Estimates for ideal, clean interfaces

| formula | method | remark | W_sep [J/m^2] |
|---|---|---|---|
| film of HgIn (01-12) (R-3m) on SiO₂ (100) (I-42d) | surrogate r2SCAN+rVV10 | this method failed a lab check: work of separation | 1.4 |
| film of CuGaSe₂ (101) (I-42d) on MgGeP₂ (101) (I-42d) | surrogate r2SCAN+rVV10 | - | 0.9 |